Machine-learning estimates, not calculations

* Fm3̄m Co₂MnAl (110)/F4̄3m CdS (110) interface: ML-r2SCAN+rVV10 (remark: this method failed a lab check: work of separation) interfacial work of separation 1.64 J/m^2